{"compound": "Gd2 Se1 Te2", "space_group": "R-3m", "system": "(0001) surface plane", "method": "ML-DFT-r2SCAN", "surface energy γ [J/m^2]": 0.03}
{"compound": "langasite-type La3Ga5HfO14", "method": "ML-DFT-HSE06", "estimated electronic band gap [eV]": 5.56}
{"compound": "trigonal CaO2H2(0001)/HfO2(001) (Pbca) heterostructure", "method": "ML-r²SCAN+rVV10 with HSE06 band edges", "valence band offset (film relative to the substrate) [eV]": 0.27}
{"compound": "S5 Sb2 Si1", "space_group": "I4mm", "method": "ML-r²SCAN+rVV10", "remark": "without LO-TO splitting", "highest-frequency Γ mode without LO–TO splitting [1/cm]": 558}